None of the values below was calculated or measured; each is a machine-learned estimate of what the named method would yield. Some random noise has been added.

Q: What is the surrogate r2SCAN interface segregation energy (lowest-energy interface site minus semiconductor bulk site) for the Pd interstitial at the buried interface of Ti (hcp)-covered Si(110) (remark: an idealized interface)? A: about -2.7 eV.
For the B_i defect in the first coordination shell of Au occupying one Al site in AlAs, the surrogate HSE06 neutral-state binding energy is 3.9 eV.
For H substituting for Ge immediately neighbouring the Bi_Ge substitutional defect in Ge, the surrogate HSE06 pair stabilization energy (energy saved by combining two neutral defects into a neutral complex) is 1.94 eV.
The segregation energy (minimum dopant energy over interface sites minus its energy within the semiconductor) obtained with surrogate r2SCAN for the Ti_i defect located at the Ge(110)/VSi2 (CrSi2 type) boundary (remark: an idealized interface) is -3.0 eV.
The entry for MoO2(-101) (tugarinovite structure) coated with Bi(0001), with 8.9 atoms of Cl per square nanometre at the boundary (remark: this method has passed no lab check, and failed one on pairs that react) records the surrogate r2SCAN+rVV10 separation energy per unit area (after relaxation, impurity kept on the side that minimizes the energy) as 0.5 J/m².
Evaluating the pairwise binding energy for Al on a host lattice site directly beside one Pd atom in an interstitial position in Ge (remark: all defects neutral) with surrogate HSE06 gives 1.2 eV.
Estimated interface segregation energy for substitutional Sn at the plane of contact between HfSn (relaxed from COD 2310242) and Ge(001) (remark: an idealized interface) (surrogate r2SCAN): -0.4 eV.
The value we adopt for the surrogate r2SCAN energy of segregation (dopant at the optimal interface site minus dopant in the semiconductor) of a substitutional Mg atom at an interface site in the Ba/SiGe(110) stack (remark: an idealized interface) is about -2.53 eV.
The predicted interfacial work of separation (both surfaces relaxed, impurity retained by the one that binds it more strongly) for the Ag(111)/B-ended TiB2(0001) (aluminium diboride structure) junction incorporating S at a coverage of 0.29 ML (remark: this method has passed no lab check, and failed one on pairs that react), using surrogate r2SCAN+rVV10, is about 1.67 J/m2.
According to surrogate HSE06, the binding energy for interstitial Na with Nb substituting for Ge as its nearest neighbour in SiGe (remark: all defects neutral) equals 0.9 eV.
Surrogate HSE06 predicts the sequential binding energy (energy with which the preformed neutral cluster holds one further neutral interstitial) for germanium containing an extra Zr atom between lattice sites attached to a vacant site bordered by two P in substitutional positions to be 3.6 eV.
For the interfacial segregation energy of the B_i defect at the junction of amorphous Mg0.8Al0.2O1.1 and Si(001) (remark: an idealized interface; a learned potential made the glass), surrogate r2SCAN yields -1.41 eV.
Property: segregation energy; system: an interstitial Cu atom at the amorphous Tb2O3/Si(001) interface (remark: an idealized interface; a learned potential made the glass); surrogate r2SCAN value: -1.5 eV.
With exchange and correlation described by surrogate HSE06, the total association energy (energy released when the vacancy and all dopants come together, all species neutral) for the vacancy-centred TeBe2V cluster in Ge is 3.77 eV.
